Estimates, from a fitted model

# ML-estimated thermal conductivity λ [W/(cm K)]
K$_{3}$InP$_{2}$ = 0.0152
TlCrPSe$_{6}$ = 0.0078
ZnSnP$_{0.36}$As$_{1.64}$ = 0.0254
Bi2Li2Mg = 0.122
MgSi$_{0.96}$Ge$_{0.04}$N$_{2}$Lu$_{0.02}$O$_{0.03}$ = 0.141
Nd$_{2}$Ir$_{3}$Bi$_{4}$ = 0.0488
Sr$_{2}$CaSb$_{2}$ = 0.0167
Ag$_{3}$CrS$_{3.6}$Se$_{0.4}$ = 0.00430
GeCaO$_{2}$ = 0.0352
Ca$_{3}$P$_{3}$O$_{10}$F = 0.0183
Ba0.1Sr0.9SnS3 = 0.0085
Nd$_{1.96}$Gd$_{0.04}$Si$_{2}$O$_{7}$ = 0.0145
MgSiN$_{2}$Sm$_{0.002}$Yb$_{0.018}$O$_{0.03}$ [No. 33] = 0.187
CsCeNaS$_{3}$ = 0.0105
HfSnO$_{4}$ [No. 141] = 0.113
Nb2PtSe6 = 0.0476